{"formula": "GaSr2BaO4F", "sg": "I4/mcm", "case": "C at the O position (C_O)", "xc": "ML-HSE06", "remark": "further charges may be stable", "(-1/0) thermodynamic transition level above the valence band edge [eV]": 3.49}
{"formula": "Ru2Ge3", "sg": "Pbcn", "case": "Ga on Ge's site", "xc": "ML-r2SCAN with HSE06 band edges", "remark": "further charges may be stable", "(-1/0) thermodynamic transition level above the valence band edge [eV]": 0.00}
{"formula": "Ba2Sc2Rh4O11", "sg": "C2/c", "case": "Ba monovacancy (V_Ba)", "xc": "ML-DD-RSH-CAM", "remark": "further charges may be stable", "(-1/0) thermodynamic transition level above the valence band edge [eV]": 0.73}
{"formula": "Ba3Hf2O7", "sg": "I4/mmm", "case": "K on Ba's site", "xc": "ML-r2SCAN with HSE06 band edges", "remark": "further charges may be stable", "(-1/0) thermodynamic transition level above the valence band edge [eV]": 0.79}
{"formula": "Ga2Sr4O7", "sg": "P2_1/c", "case": "Ga monovacancy (V_Ga)", "xc": "ML-r2SCAN with HSE06 band edges", "remark": "further charges may be stable", "(-1/0) thermodynamic transition level above the valence band edge [eV]": 1.82}
{"formula": "ScAgP2S6", "sg": "P-31c", "case": "N at the S position (N_S)", "xc": "ML-HSE06", "remark": "further charges may be stable", "(-1/0) thermodynamic transition level above the valence band edge [eV]": 0.59}
{"formula": "Ga2CdS4", "sg": "I-4", "case": "Cl at the S position (Cl_S)", "xc": "ML-r2SCAN+rVV10 with HSE06 band edges", "remark": "further charges may be stable", "(-1/0) thermodynamic transition level above the valence band edge [eV]": 2.85}
{"formula": "MgFrF3", "sg": "R3m", "case": "O at the F position (O_F)", "xc": "ML-r2SCAN with HSE06 band edges", "remark": "further charges may be stable", "(-1/0) thermodynamic transition level above the valence band edge [eV]": 4.44}
{"formula": "AlGaSrS4", "sg": "P4/nbm", "case": "C at the S position (C_S)", "xc": "ML-r2SCAN with HSE06 band edges", "remark": "further charges may be stable", "(-1/0) thermodynamic transition level above the valence band edge [eV]": 2.19}
{"formula": "orthorhombic ZnCu2SiS4", "case": "Cu on the Zn site (Cu_Zn)", "xc": "ML-DD-RSH-CAM", "remark": "further charges may be stable", "(-1/0) thermodynamic transition level above the valence band edge [eV]": 0.83}
{"formula": "half-Heusler AlLiGe", "case": "Ni at the Ge position (Ni_Ge)", "xc": "ML-r2SCAN with HSE06 band edges", "remark": "further charges may be stable", "(-1/0) thermodynamic transition level above the valence band edge [eV]": 0.14}
{"formula": "AlAs", "sg": "F-43m", "case": "Mg at the Al position (Mg_Al)", "xc": "ML-r2SCAN with HSE06 band edges", "remark": "further charges may be stable", "(-1/0) thermodynamic transition level above the valence band edge [eV]": 0.14}
{"formula": "CaO", "sg": "Fm-3m", "case": "Li at the Ca position (Li_Ca)", "xc": "ML-r2SCAN with HSE06 band edges", "remark": "further charges may be stable", "(-1/0) thermodynamic transition level above the valence band edge [eV]": 0.83}
{"formula": "W2SeS3", "sg": "Pm", "case": "Nb on W's site", "xc": "ML-DD-RSH-CAM", "remark": "further charges may be stable", "(-1/0) thermodynamic transition level above the valence band edge [eV]": 0.07}
{"formula": "Ga2TeS6", "sg": "Aea2", "case": "O at the S position (O_S)", "xc": "ML-r2SCAN with HSE06 band edges", "remark": "further charges may be stable", "(-1/0) thermodynamic transition level above the valence band edge [eV]": 1.85}
{"formula": "Ga4CdAs4S", "sg": "R3m", "case": "Fe at the Ga position (Fe_Ga)", "xc": "ML-HSE06", "remark": "further charges may be stable", "(-1/0) thermodynamic transition level above the valence band edge [eV]": 0.40}